{"formula": "CaSc2Ga3Co3Ag6", "sg": "Pm", "xc": "ML-r2SCAN meta-GGA", "cohesive energy Ec [eV atom⁻¹]": 3.55}
{"formula": "CsTl2YF6", "sg": "P-42m", "xc": "ML-r2SCAN meta-GGA", "cohesive energy Ec [eV atom⁻¹]": 4.51}
{"formula": "Y5Si6", "sg": "Cmmm", "xc": "ML-r2SCAN+rVV10", "cohesive energy Ec [eV atom⁻¹]": 5.46}
{"formula": "Cr4Cu4Se9", "sg": "P21/c", "xc": "ML-r2SCAN meta-GGA", "cohesive energy Ec [eV atom⁻¹]": 3.63}
{"formula": "Mo4InGaC2", "sg": "P-1", "xc": "ML-r2SCAN meta-GGA", "cohesive energy Ec [eV atom⁻¹]": 5.52}
{"formula": "AlGeISF2", "sg": "Cc", "xc": "ML-r2SCAN+rVV10", "cohesive energy Ec [eV atom⁻¹]": 4.21}
{"formula": "Nb5Pd4Ca6", "sg": "P42/n", "xc": "ML-r2SCAN meta-GGA", "cohesive energy Ec [eV atom⁻¹]": 4.32}
{"formula": "Ta3Ti2", "sg": "I4/mmm", "xc": "ML-r2SCAN+rVV10", "cohesive energy Ec [eV atom⁻¹]": 6.81}
{"formula": "CuInW2S8", "sg": "P-1", "xc": "ML-r2SCAN meta-GGA", "cohesive energy Ec [eV atom⁻¹]": 4.41}
{"formula": "Mg7Mn16Be8VSe32", "sg": "P1", "xc": "ML-r2SCAN+rVV10", "cohesive energy Ec [eV atom⁻¹]": 3.99}
{"formula": "ZnSc3N2", "sg": "P63/mmc", "xc": "ML-r2SCAN meta-GGA", "cohesive energy Ec [eV atom⁻¹]": 5.34}
{"formula": "Cs3KU2Se6", "sg": "C2/m", "xc": "ML-r2SCAN+rVV10", "cohesive energy Ec [eV atom⁻¹]": 4.23}
{"formula": "Ca2La2Cu3Si3SbPt8", "sg": "P-31m", "xc": "ML-r2SCAN meta-GGA", "cohesive energy Ec [eV atom⁻¹]": 5.44}
{"formula": "RbS", "sg": "C2/c", "xc": "ML-r2SCAN+rVV10", "cohesive energy Ec [eV atom⁻¹]": 3.01}
{"formula": "SrSnNb4O12", "sg": "P-1", "xc": "ML-r2SCAN meta-GGA", "cohesive energy Ec [eV atom⁻¹]": 6.46}
{"formula": "In2Ir3Au", "sg": "Cmmm", "xc": "ML-r2SCAN meta-GGA", "cohesive energy Ec [eV atom⁻¹]": 4.89}
{"formula": "Sr2AlFe6Ir2Pt", "sg": "P2/m", "xc": "ML-r2SCAN meta-GGA", "cohesive energy Ec [eV atom⁻¹]": 4.79}
{"formula": "Cu2La2Th5", "sg": "P-3m1", "xc": "ML-r2SCAN+rVV10", "cohesive energy Ec [eV atom⁻¹]": 5.30}
{"formula": "ScHoZn6", "sg": "P-6m2", "xc": "ML-r2SCAN meta-GGA", "cohesive energy Ec [eV atom⁻¹]": 2.44}
{"formula": "BaVAsO6", "sg": "Pmmn", "xc": "ML-r2SCAN meta-GGA", "cohesive energy Ec [eV atom⁻¹]": 5.32}
{"formula": "Li3Pd4AgSe2Te6", "sg": "C2/m", "xc": "ML-r2SCAN meta-GGA", "cohesive energy Ec [eV atom⁻¹]": 3.20}
{"formula": "Ti4Zn2Cu14Ag3Au7", "sg": "Cm", "xc": "ML-r2SCAN meta-GGA", "cohesive energy Ec [eV atom⁻¹]": 3.80}
{"formula": "Zr6PtSi2", "sg": "P-62m", "xc": "ML-r2SCAN meta-GGA", "cohesive energy Ec [eV atom⁻¹]": 6.23}
{"formula": "Sn6Hg4GeAu", "sg": "Fmmm", "xc": "ML-r2SCAN meta-GGA", "cohesive energy Ec [eV atom⁻¹]": 2.33}